A dilute Al solute in W (Im-3m) was studied in ML-r2SCAN, where its solution energy relative to the elemental solute equals 0.02 eV. A dilute Ru solute in A15 molybdenum was studied in ML-r2SCAN, where its solution energy relative to the elemental solute equals 0.01 eV. Within ML-r2SCAN, a dilute Ti solute in manganese metal (P4$_{1}$32, No. 213) is found to have a solution energy relative to the elemental solute of -0.20 eV. Within ML-r2SCAN, a dilute Hf solute in iridium (Fm$\bar{3}$m, No. 225) is found to have a solution energy relative to the elemental solute of -2.50 eV.